- barium tungstate (001) [I4₁/a]/tin monosulfide (100) [Pnma] interface: ML-r²SCAN+rVV10 with HSE06 band edges ΔEv (BaWO₄ relative to SnS) -3.44 eV